Predictions of a model fitted to DFT for possibly hypothetical materials

With ML-r2SCAN+rVV10, we obtain for the ML GeS/NiSi2(111) interface an unrelaxed W_sep of 1.08 J m-2.
Calculations on monolayer HfS2 on HfSiS with ML-r2SCAN+rVV10 yield an unrelaxed W_sep of 0.26 J m-2.
Calculations on the ML Sb2Te3/Pd(110) interface with ML-r2SCAN+rVV10 yield an unrelaxed W_sep of 2.59 J m-2.
With ML-r2SCAN+rVV10, we obtain for the ML MoSi2N4/HfSiS interface an unrelaxed W_sep of 0.32 J m-2.
Calculations on monolayer HfSe2 on NiSi2(110) with ML-r2SCAN+rVV10 yield an unrelaxed W_sep of 0.36 J m-2.
Calculations on the ML MoSi2N4/Sn(100) interface with ML-r2SCAN+rVV10 yield an unrelaxed W_sep of 0.32 J m-2.
Calculations on the ML GaSe/Bi(0001) interface with ML-r2SCAN+rVV10 yield an unrelaxed W_sep of 0.23 J m-2.
With ML-r2SCAN+rVV10, we obtain for the ML MoSSe (Se side down)/Ta2Se interface an unrelaxed W_sep of 0.34 J m-2.
Calculations on the ML Bi2Se3/NiSi2(110) interface with ML-r2SCAN+rVV10 yield an unrelaxed W_sep of 0.42 J m-2.
With ML-r2SCAN+rVV10, we obtain for monolayer SnSe2 on Mg(10-10) an unrelaxed W_sep of 5.85 J m-2.
With ML-r2SCAN+rVV10, we obtain for monolayer SnSe on AuIn2(111) an unrelaxed W_sep of 0.64 J m-2.
With ML-r2SCAN+rVV10, we obtain for the ML HfSe2/Ir(111) interface an unrelaxed W_sep of 1.15 J m-2.